Surrogate-model predictions

[surrogate HSE] α-quartz SiO2 (space group P3221), Hf on Si's site next to S on O's site: binding energy (positive if they attract) (Fermi level at mid-gap) = 0.08 eV